-- ML-estimated a lattice parameter of hexagonal RhH18Te3S3O18F9 (P63/m) is 7.89 Å
-- ML-estimated bandgap of Tl2Sr3Te4 is 1.56 eV